Estimates, from a fitted model

Each compound, then its ML-estimated high-frequency dielectric constant
TeS3 (P-421c) is 7.6
AgP4 is 10.8
Cr3Hg2As3S11 is 8.5
MgCu3Ti4O12 is 6.2
BaAgCl3 is 3.20
Cr2SnGeN4 is 9.9
MgCaO2 (R-3m) is 3.26
Yb2Zn4InP7 is 12.1
Bi6S2O15 is 4.55
GdSnN2 is 8.3
Ba2CuBr2O2 is 4.42
Zn2.1Cd0.9P2 (P42/nmc) is 12.5
Lu2CuO4 is 5.8
Sm2NiO4 (I4/mmm) is 4.77
Ge2In2S4Se is 8.7
ReBr0.5Cl4.5 is 4.66
Ba2Mg2Co12O22 is 5.5
copper diiodide is 6.9
Fe0.33V0.97Ga0.03Se2 is 14.3
ZnF is 3.52
YbYCl6 is 2.83
Sb4Te9Se6 is 20.4
platinum(II) fluoride is 3.77
Zn3GeO5 is 3.19
dichlorine trioxide is 3.24